Predictions of a model fitted to DFT for known or invented materials

According to ML-r²SCAN, TbNaSi<sub>2</sub>O<sub>6</sub> in P-1 has a bulk elastic modulus of 91 GPa.
According to ML-r²SCAN, NiMnLaP<sub>2</sub> in F222 has a bulk elastic modulus of 97 GPa.
At the ML-r²SCAN level, Ti4Cr3Si7 in P6222 shows a bulk elastic modulus of 168 GPa.
According to ML-r²SCAN, NaB4CN3 in C2/c has a bulk elastic modulus of 108 GPa.
At the ML-r²SCAN+U level, Mn<sub>4</sub>Ca<sub>7</sub>O<sub>15</sub> in P2<sub>1</sub>/c shows a bulk elastic modulus of 146 GPa.
According to ML-r²SCAN+rVV10, LaMgAl5Ga5 in P63/mmc has a bulk elastic modulus of 72 GPa.
At the ML-r²SCAN+rVV10 level, Ag<sub>4</sub>SrK<sub>2</sub> in R-3m shows a bulk elastic modulus of 14.2 GPa.
At the ML-r²SCAN+rVV10 level, VO(SbO4) in P-1 shows a bulk elastic modulus of 67 GPa.